- yttrium vanadate in Cmcm, no. 63, oxygen interstitial (Oᵢ): ML-r²SCAN with HSE06 band edges (remark: further charges may be stable) charge-state transition level (-/0) referenced to the VBM 2.9 eV